Surrogate-model predictions

4H-SiC (P63mc), N on Si's site next to interstitial O / ML-estimated HSE06 hybrid DFT / binding energy E_b for N_Si (q = +1) + O_i (q = 0) → (N_Si–O_i) (q = +1) (isolated defects minus complex): 1.4 eV
alpha-aluminium oxide (R-3c, no. 167), Sb-Zn pair (SbAl–ZnAl) / estimated HSE06 hybrid DFT / binding energy E_b for Sb_Al (q = +2) + Zn_Al (q = -1) → (Sb_Al–Zn_Al) (q = +1) (isolated defects minus complex): 1.11 eV